Properties predicted by machine learning for materials that may not exist.

Compound & Theory & Remark & Electron barrier [eV] \\
\hline
cubic GeTe(111) covered by body-centered tetragonal In(101) & ML-r²SCAN+rVV10 with HSE06 band edges & this method failed a lab check & 0.27 \\
brownmillerite-type Ca$_{2}$Al$_{2}$O$_{5}$(010) covered by hexagonal Hf(0001) & ML-r²SCAN+rVV10 with HSE06 band edges & this method failed a lab check & 1.11 \\
hexagonal CrSi$_{2}$(10$\bar{1}$0) covered by cubic ScPt(111) & ML-r²SCAN+rVV10 with HSE06 band edges & this method failed a lab check & 1.17 \\
cubic Gd$_{2}$O$_{3}$(110) covered by bcc V(111) & ML-r²SCAN+rVV10 with HSE06 band edges & this method failed a lab check; 4f levels left out & 1.04 \\
rhombohedral SrCN$_{2}$(11$\bar{2}$0) covered by monoclinic Ir$_{4}$Si$_{5}$(001), lattice match 3 & ML-r²SCAN+rVV10 with HSE06 band edges & this method failed a lab check & 1.34 \\
cubic SiC$_{2}$N$_{4}$(110) covered by tetragonal MoSi$_{2}$(001) & ML-r²SCAN+rVV10 with HSE06 band edges & this method failed a lab check & 2.82 \\
tetragonal SnO(001) covered by hexagonal Zr(10$\bar{1}$0), lattice match 2 & ML-r²SCAN+rVV10 with HSE06 band edges & this method failed a lab check & -0.04 \\
cubic RuGe(100) covered by B2 VTc(100) & ML-r²SCAN+rVV10 with HSE06 band edges & this method failed a lab check & 0.35 \\
orthorhombic SrZnO$_{2}$(001) covered by cubic Nb$_{3}$Pt(111) & ML-r²SCAN+rVV10 with HSE06 band edges & this method failed a lab check & 0.56 \\
Pm-3m TmAu(100) on R-3m NaInSe2(11-20), fit 2 & ML-r²SCAN+rVV10 with HSE06 band edges & this method failed a lab check; 4f levels left out & -0.24 \\
Fm-3m Co2FeAl(100) on I-42m Cu2CdSnTe4(001) & ML-r²SCAN+rVV10 with HSE06 band edges & this method failed a lab check & 0.31 \\
cubic Ge(111) covered by cubic Nb$_{3}$Pt(110) & ML-r²SCAN+rVV10 with HSE06 band edges & this method failed a lab check & 0.53 \\
CaFe2O4-type SrY$_{2}$O$_{4}$(001) covered by hexagonal NiSb(10$\bar{1}$0) & ML-r²SCAN+rVV10 with HSE06 band edges & this method failed a lab check & 2.34 \\
cubic ScPtSb(110) covered by bcc Na(110) & ML-r²SCAN+rVV10 with HSE06 band edges & this method failed a lab check & 0.87 \\
cubic Sc$_{2}$O$_{3}$(110) covered by fcc Pd(100) & ML-r²SCAN+rVV10 with HSE06 band edges & this method failed a lab check & 2.77 \\
tetragonal AlInAs$_{2}$(100) [zincblende (110)] covered by hexagonal MnSb(10$\bar{1}$0) & ML-r²SCAN+rVV10 with HSE06 band edges & this method failed a lab check & 0.57 \\
α-CdP$_{2}$(100) covered by C15 PrMg$_{2}$(111) & ML-r²SCAN+rVV10 with HSE06 band edges & this method failed a lab check; 4f levels left out & 0.76 \\
Im-3m Cr(111) on Pm-3m Na3OCl(100) & ML-r²SCAN+rVV10 with HSE06 band edges & this method failed a lab check & 0.10 \\
K$_{2}$GaBr$_{6}$(111) [Fm$\bar{3}$m] covered by fcc Au(111), lattice match 2 & ML-r²SCAN+rVV10 with HSE06 band edges & this method failed a lab check & 0.30 \\
cubic CdF$_{2}$(111) covered by cubic LaNi$_{2}$(111) & ML-r²SCAN+rVV10 with HSE06 band edges & this method failed a lab check & 0.05 \\
I4/mcm Ta2Si(112) on F-43m BN(110) & ML-r²SCAN+rVV10 with HSE06 band edges & this method failed a lab check & 2.90 \\
trigonal Se(10$\bar{1}$0) covered by cubic MgAg(100) & ML-r²SCAN+rVV10 with HSE06 band edges & this method failed a lab check & 1.01 \\
orthorhombic Ba$_{2}$ZnAs$_{2}$(010) covered by tetragonal MoSi$_{2}$(001) & ML-r²SCAN+rVV10 with HSE06 band edges & this method failed a lab check & 0.45 \\
cubic SrS(100) covered by hexagonal SrAg$_{5}$(0001) & ML-r²SCAN+rVV10 with HSE06 band edges & this method failed a lab check & 0.84 \\
tetragonal ZnGeP$_{2}$(101) covered by tetragonal W$_{2}$B(101) & ML-r²SCAN+rVV10 with HSE06 band edges & this method failed a lab check & 1.13 \\
hexagonal NaO(10$\bar{1}$0) covered by cubic RhSi(100) & ML-r²SCAN+rVV10 with HSE06 band edges & this method failed a lab check & 1.53 \\
rhombohedral Sb$_{2}$S$_{3}$(0001) covered by orthorhombic LaRh(010) & ML-r²SCAN+rVV10 with HSE06 band edges & this method failed a lab check & -0.04 \\
orthorhombic CaSO$_{4}$(010) covered by hexagonal TaSi$_{2}$(10$\bar{1}$0), lattice match 4 & ML-r²SCAN+rVV10 with HSE06 band edges & this method failed a lab check & 2.74 \\
cubic PoO$_{2}$(110) covered by orthorhombic ZrSi(010) & ML-r²SCAN+rVV10 with HSE06 band edges & this method failed a lab check & -0.18 \\
rhombohedral GeSb$_{2}$Te$_{4}$(0001) covered by hexagonal Ru(0001) & ML-r²SCAN+rVV10 with HSE06 band edges & this method failed a lab check & -0.11 \\
β-Ba$_{2}$TiO$_{4}$(001) covered by cubic Fe$_{4}$N(100) & ML-r²SCAN+rVV10 with HSE06 band edges & this method failed a lab check & 2.14 \\
cubic BaTe(100) covered by tetragonal TiAl$_{3}$(101) & ML-r²SCAN+rVV10 with HSE06 band edges & this method failed a lab check & 0.31 \\